Rh₆Sn₅ in No. 15
functional: ML-DFT-PBEsol
E_form: -0.44 eV per atom